Surrogate-model predictions

Task: estimate the ML-predicted r2SCAN+rVV10 result for a film of Ni3B(010) [Pnma] on NdHg(100) [Pm-3m].
Answer: work of separation 3.74 J/m²

Task: estimate the ML-predicted r2SCAN+rVV10 result for a film of ZnSe(110) [F-43m] on PbF2(110) [Fm-3m].
Answer: work of separation 0.72 J/m²

Q: What does ML-predicted r2SCAN+rVV10 give for a film of NbPd3(001) [I4/mmm] on YSi(111) [Cmcm]?
A: The work of separation is 3.36 J/m².

Task: estimate the ML-predicted r2SCAN+rVV10 result for a film of Ta2C(0001) [P-3m1] on ZrAl3(001) [I4/mmm].
Answer: work of separation 4.3 J/m²

Q: What does ML-predicted r2SCAN+rVV10 give for P6222 CrSi2(10-10) on Pca21 ZrO2(110)?
A: The work of separation is 2.15 J/m².

Task: estimate the ML-predicted r2SCAN+rVV10 result for P4/mmm MnIr(112) on Pm-3m TiRe(111).
Answer: work of separation 5.2 J/m²

Q: What does ML-predicted r2SCAN+rVV10 give for a film of Ti2C(110) [Fd-3m] on Ca2AsI(10-14) [R-3m] (remark: this method failed a lab check: work of separation)?
A: The work of separation is 1.4 J/m².

Q: What does ML-predicted r2SCAN+rVV10 give for a film of Ta4N5(100) [I4/m] on Ni3Si(100) [Pm-3m]?
A: The work of separation is 3.41 J/m².

Q: What does ML-predicted r2SCAN+rVV10 give for a film of Bi2O2Te(103) [I4/mmm] on SrZrO3(110) [Pm-3m]?
A: The work of separation is 1.1 J/m².

Q: What does ML-predicted r2SCAN+rVV10 give for a film of Hf5Al3N(10-10) [P63/mcm] on ZrMo2(100) [Fd-3m]?
A: The work of separation is 3.95 J/m².

Task: estimate the ML-predicted r2SCAN+rVV10 result for a film of ScAs(100) [Fm-3m] on Co2FeSi(110) [Fm-3m].
Answer: work of separation 2.23 J/m²

Q: What does ML-predicted r2SCAN+rVV10 give for a film of YPt2(110) [Fd-3m] on ZrB12(100) [Fm-3m]?
A: The work of separation is 3.17 J/m².